# A fitted model's guesses

ML-r²SCAN run on VRh2 (Pnma) finished: reflectance (dip in reflectance) = 64 %
ML-r²SCAN run on MgAg3Zn8 (P3m1) finished: reflectance (dip in reflectance) = 68 %